{"compound": "InSb/InAs on GaSb(001)", "method": "ML-HSE06+SOC", "remark": "this method failed a lab check", "conduction-band offset (second layer minus the first layer) [eV]": -0.75}
{"compound": "Ca2AsS", "space_group": "R-3m", "method": "ML-r²SCAN+rVV10", "estimated bandgap energy [eV]": 0.00}
{"compound": "Ca3Mg3In4Te7S5", "space_group": "P-1, triclinic", "method": "ML-r²SCAN+rVV10", "formation energy [eV atom⁻¹]": -1.20}
{"compound": "NiPt2", "space_group": "Cmmm, orthorhombic", "method": "ML-r²SCAN", "ħω_p [eV]": 6.10}
{"compound": "RbGa4O4F2", "space_group": "P4/mmm", "method": "ML-r²SCAN", "shear modulus μ [GPa]": 33.4}
{"compound": "Tc3P4", "space_group": "P63/mmc", "method": "ML-r²SCAN", "estimated bandgap energy [eV]": 0.00}
{"compound": "ZnGa2GeN4", "space_group": "Pmn21, orthorhombic", "method": "ML-r²SCAN", "ε∞ (r2SCAN)": 5.45}
{"compound": "C8H9N3O2S2", "space_group": "P-1, triclinic", "method": "ML-r²SCAN+rVV10", "effective mass of electrons [m0]": 5.3}
{"compound": "Sc2AlB6", "space_group": "P6/mmm", "system": "neutral B vacancy, B-rich", "method": "ML-r²SCAN", "E_form [eV]": 2.26}
{"compound": "LaZrAl2", "space_group": "P-3", "method": "ML-r²SCAN", "B0 [GPa]": 70}
{"compound": "LaBi5O9", "space_group": "Cm", "method": "ML-r²SCAN", "mh* [m0]": 3.21}
{"compound": "Ta3CAs", "space_group": "Cmcm", "method": "ML-r²SCAN", "ħω_p [eV]": 4.35}
{"compound": "Co3Rh2Zn4 (0 0 1)", "space_group": "I4/mmm, tetragonal", "method": "ML-RPBE", "DFT-RPBE adsorption energy E_ads of H [eV]": -0.04}
{"compound": "Cmcm Ta3N5 (023) covered by P42/mnm TiO2 (100)", "method": "ML-r²SCAN+rVV10", "remark": "this method failed a lab check", "work of separation W_sep [J m-2]": 1.15}
{"compound": "amorphous Tb0.7Zr0.3O1.65 on GaN", "method": "ML-r²SCAN with hybrid band edges", "remark": "a learned potential made the glass; this method failed a lab check; 4f levels left out", "electron injection barrier [eV]": 1.46}
{"compound": "SmAg2Ga", "space_group": "Fm-3m, cubic", "system": "neutral vacant silver site, under silver-rich conditions", "method": "ML-r²SCAN+rVV10", "E_form [eV]": 0.35}
{"compound": "Na5MnOF5", "space_group": "R3m, rhombohedral", "method": "ML-r²SCAN+U", "mh* [m0]": 11.5}
{"compound": "AlTa3", "space_group": "P4/mmm", "method": "ML-r²SCAN", "ρ(300 K) [μΩ·cm]": 34.6}
{"compound": "1L MoSSe (S side down) in contact with Al (100)", "method": "ML-r²SCAN+rVV10", "energy per unit area to separate the interface into unrelaxed slabs [J m-2]": 0.49}
{"compound": "Al0.125Ga0.875As0.375Sb0.625/GaSb on GaSb(001)", "method": "ML-HSE06+SOC", "remark": "this method failed a lab check", "conduction-band offset (second layer minus the first layer) [eV]": 0.28}
{"compound": "Ba2Sn3BiCl7", "space_group": "C222, orthorhombic", "method": "ML-r²SCAN+rVV10", "formation energy [eV atom⁻¹]": -1.73}
{"compound": "CaRu2SiAs", "space_group": "I4mm, tetragonal", "method": "ML-r²SCAN", "B0 [GPa]": 118}
{"compound": "glassy Ge0.81As0.19", "method": "an ML model of a learned potential", "ρ [g/cm^3]": 4.90}
{"compound": "P21/c La2SiO5 (10-1) covered by P63mc BeO (10-10)", "method": "ML-r²SCAN+rVV10", "remark": "this method failed a lab check", "work of separation W_sep [J m-2]": 1.16}